Rough figures, taken from calculations and perturbed at random.

The binding energy (positive if they attract) (between neutral defects) that approximate HSE06 assigns to a substitutional Al impurity neighboring a substitutional C impurity in Ge is 0.4 eV.
With the approximate HSE06 + SOC functional, the segregation energy from the bulk for C for Si in the film (site 10, with 6 Ti and 1 Si as neighbours) at a contact of amorphous Ti0.50Si0.50 on Si, sample 17 works out to about -0.9 eV.
We consider crystalline Mo3ZrC4 on top of a-ZrO2 (remark: a learned potential made the glass), for which the approximate r2SCAN unrelaxed work of separation is 1.13 J/m².
The approximate r2SCAN+rVV10 with HSE06 band edges prediction for the electron barrier from the lower sheet into the upper of a GaTe/Bi2Te3 heterobilayer is 1.23 eV.
Property: segregation energy at the deepest site; system: Ag with Bi in solid solution (500 K); approximate r2SCAN value: about -0.73 eV.
Going by approximate PBE0, the binding energy (positive if they attract) (Be_Al(-1) + Hf_Al(+1) → Be_Al–Hf_Al(0)) for a Be-for-Al substitution neighboring a Hf-for-Al substitution in AlN should be 0.85 eV.
For a system consisting of Al in place of Ge or Si at the interface of Si0.5Ge0.5 on Ge(001) (0.78×10¹⁴ per cm²) (remark: the alloy is an ordered stand-in), the approximate r2SCAN segregation energy (from the interior of Si0.5Ge0.5) is about -0.18 eV.
The predicted binding energy (positive if they attract) (between neutral defects) for a N vacancy neighboring a Si vacancy in sinoite (Si2N2O) (remark: v_N–v_Si can rearrange into a lower defect; v_N(0) can rearrange into a lower defect; v_N can rearrange into a lower defect; v_Si can rearrange into a lower defect), using approximate HSE06, is about 4.75 eV.
For Sr on La's site next to a vacancy of O in rhombohedral LaAlO3 (R-3c), the binding energy (positive if they attract) (Sr_La(-1) + v_O(0) → Sr_La–v_O(-1)) expected from approximate HSE06 is about -0.03 eV.
The segregation energy per defect obtained with approximate r2SCAN (Ansatz, on a learned potential's structure, coarse mesh) for a Σ5(310) grain boundary in Rh with B in hole 1 is about -0.97 eV.
The approximate HSE06 functional places the binding energy (positive if they attract) (Fermi level at the conduction band's bottom) for B on Si's site next to a vacancy of O in Si2N2O (Cmc21) at about -0.69 eV.
With the approximate r2SCAN functional, the metastable transition level above valence band (0/-1) for a Si-for-Al substitution neighboring an O self-interstitial in corundum (Al2O3) works out to 2.9 eV.
Next is Pt hopping between interstitial positions in wurtzite BeO (2+ charge state), where approximate r2SCAN puts the migration barrier (in all three dimensions) at 1.13 eV.
The upper bound on the migration barrier (in all three dimensions) that approximate r2SCAN assigns to P hopping between interstitial positions in ZnO (3+ charge state) (remark: In r2SCAN a form with the displaced host atom further from the guest, or the host further rearranged, lies up to 0.3 eV below the lowest compact form; At the lowest form or the saddle a carrier is only weakly bound, and spreads over much of the supercell) is 2.1 eV.
